Approximate values from a learned model for known or invented materials:

With ML-r2SCAN+rVV10, we obtain for In2ZnSe2O2 (P1) a highest LO phonon frequency at Γ of 603 1/cm. Calculations on Cu2In2TiNa8P12 (P-1) with ML-r2SCAN+rVV10 yield a highest LO phonon frequency at Γ of 440 1/cm. Calculations on GeSe (P2_12_12_1) with ML-r²SCAN yield a highest LO phonon frequency at Γ of 245 1/cm. Calculations on Cs2PbI6 (Fm-3m) with ML-r2SCAN+rVV10 yield a highest LO phonon frequency at Γ of 146 1/cm.